Calculated results with some random noise added

* MgO [Fm-3m], F substituting for O with Ti at a site normally held by Mg as its nearest neighbour: approximate HSE06 ε(+3/+2) referenced to the valence band edge 2.4 eV